## Pa3Rh3Sb4 (I-43d), C-on-Sb substitution (CSb), defect formation energy minimized over growth conditions
ML-r²SCAN with HSE06 band edges results
remark: further charges may be stable
formation energy at the VBM for charge state -1: 4.15 eV

## SnAg2MgF6 (P6222)
ML-r²SCAN+SOC results
magnitude of the conduction-band spin splitting: 0.0 meV

## Si2Sn4PdAu4 (Immm)
ML-r²SCAN results
−ε1/ε2 at 633 nm: 0.52

## Cu3MoO5(SeO4) (Pnma)
ML-r²SCAN results
net spin moment: 0.001 μ_B/atom

## Sr5TiTeSeO9 (P21)
ML-HSEsol results
estimated Eg^dir: 3.78 eV

## CsZn4Al8P3Te12 (I-4)
ML-r²SCAN results
estimated Eg^dir: 1.86 eV

## Ti3Cu2Zn (P4/mmm)
ML-r²SCAN results
imaginary part of the dielectric constant due to interband transitions at 1 eV: 28.8

## BaMo2O5(CrO3)2 (Cmc21)
ML-r²SCAN results
max. thickness-shear k²: 1.6 %